Estimated by a model fitted to DFT

ThN(100) [Fm-3m]/MoSi2(001) [I4/mmm] interface by ML-r²SCAN+rVV10 → ideal work of separation 2.58 J m⁻²
Cmcm YGe3(001) on R-3m KErS2(0001) by ML-r²SCAN+rVV10 (remark: this method failed a lab check: work of separation) → ideal work of separation 0.31 J m⁻²
NbO(100) [Pm-3m]/V3Sn(100) [Pm-3n] interface by ML-r²SCAN+rVV10 → ideal work of separation 4.29 J m⁻²
TiSi(001) [Pnma]/TaO2(100) [P42/mnm] interface by ML-r²SCAN+rVV10 → ideal work of separation 1.59 J m⁻²
YPt2(100) [Fd-3m]/Ir3Si(110) [I4/mcm] interface by ML-r²SCAN+rVV10 → ideal work of separation 4.56 J m⁻²
InBi(001) [P4/nmm]/Rb2PtCl6(110) [Fm-3m] interface by ML-r²SCAN+rVV10 (remark: this method failed a lab check: work of separation) → ideal work of separation 0.3 J m⁻²
CoCr2O4(110) [Fd-3m]/SiO2(001) [P41212] interface by ML-r²SCAN+rVV10 → ideal work of separation 1.93 J m⁻²
SrBi2O4(100) [C2/m]/As2Se3(010) [P21/c] interface by ML-r²SCAN+rVV10 → ideal work of separation 0.27 J m⁻²
CuTe(001) [Pmmn]/GeTe(110) [Fm-3m] interface by ML-r²SCAN+rVV10 (remark: this method failed a lab check: work of separation) → ideal work of separation 0.32 J m⁻²
I4/mmm Pt2Si(100) on P4/mmm CuAu(001) by ML-r²SCAN+rVV10 → ideal work of separation 3.45 J m⁻²
InGaAs2(100) [P-4m2] [zincblende (110)]/Ge3N4(10-10) [P31c] interface by ML-r²SCAN+rVV10 → ideal work of separation 1.62 J m⁻²
TmMg(110) [Pm-3m]/GaSe(0001) [P63/mmc] interface by ML-r²SCAN+rVV10 (remark: this method failed a lab check: work of separation) → ideal work of separation 1.15 J m⁻²
RuB2(110) [Pmmn]/TiSb2(101) [I4/mcm] interface by ML-r²SCAN+rVV10 → ideal work of separation 2.19 J m⁻²
Ag3Sn(100) [Pmmn]/CaZrO3(001) [Pnma] interface by ML-r²SCAN+rVV10 (remark: this method failed a lab check: work of separation) → ideal work of separation 0.7 J m⁻²
GdTaO4(001) [P2/c]/LaAlO3(100) [Pm-3m] interface by ML-r²SCAN+rVV10 → ideal work of separation 2.4 J m⁻²
TbHg(111) [Pm-3m]/Cu3Au(100) [Pm-3m] interface by ML-r²SCAN+rVV10 → ideal work of separation 2.65 J m⁻²
Cr(110) [Im-3m]/SrS2(001) [I4/mcm] interface by ML-r²SCAN+rVV10 (remark: this method failed a lab check: work of separation) → ideal work of separation 2.85 J m⁻²
P42/mnm MgF2(101) on P212121 BaGeO3(001) by ML-r²SCAN+rVV10 → ideal work of separation 1.03 J m⁻²
I4/mmm WSi2(101) on R-3m BaNiF6(11-20) by ML-r²SCAN+rVV10 (remark: this method failed a lab check: work of separation) → ideal work of separation 2.6 J m⁻²
YMg(110) [Pm-3m]/MgS(100) [Fm-3m] interface by ML-r²SCAN+rVV10 (remark: this method failed a lab check: work of separation) → ideal work of separation 1.02 J m⁻²
NdPt2(110) [Fd-3m]/CuAlS2(110) [I-42d] interface by ML-r²SCAN+rVV10 (remark: this method failed a lab check: work of separation) → ideal work of separation 1.77 J m⁻²
Ti(0001)/molybdenum disilicide-type WSi2(001) interface by ML-r²SCAN+rVV10 (remark: this method has passed no lab check, and failed one on pairs that react) → ideal work of separation 4.65 J m⁻²
Fm-3m PrH2(110) on Fd-3m LaRu2(110) by ML-r²SCAN+rVV10 → ideal work of separation 2.65 J m⁻²
P6/mmm ScB2(10-11) on Pnma LaGaO3(100) by ML-r²SCAN+rVV10 (remark: this method failed a lab check: work of separation) → ideal work of separation 2.3 J m⁻²
Pm-3n Nb3Te(110) on P63/mmc Zn(0001) by ML-r²SCAN+rVV10 → ideal work of separation 3.68 J m⁻²
Ti3AlC(100) [Pm-3m]/RuAl(100) [Pm-3m] interface by ML-r²SCAN+rVV10 → ideal work of separation 7.25 J m⁻²
Sc(0001)/rhenium diboride-type ReB2(10−10) interface by ML-r²SCAN+rVV10 (remark: this method has passed no lab check, and failed one on pairs that react) → ideal work of separation 5 J m⁻²
ZnSe(110) [F-43m]/PbZrO3(100) [Pbam] interface by ML-r²SCAN+rVV10 → ideal work of separation 0.66 J m⁻²
Si(100) [Fd-3m]/K3AuO(100) [Pm-3m] interface by ML-r²SCAN+rVV10 → ideal work of separation 1.3 J m⁻²
Na(110) on W2B(101) (CuAl2 structure) by ML-r²SCAN+rVV10 (remark: this method has passed no lab check, and failed one on pairs that react) → ideal work of separation 1.54 J m⁻²
P-3m1 Co2AlSi2(11-20) on Pnma CaSnO3(001) by ML-r²SCAN+rVV10 (remark: this method failed a lab check: work of separation) → ideal work of separation 1.87 J m⁻²
Cu(111) [Fm-3m]/ScPtSb(110) [F-43m] interface by ML-r²SCAN+rVV10 (remark: this method failed a lab check: work of separation) → ideal work of separation 2.45 J m⁻²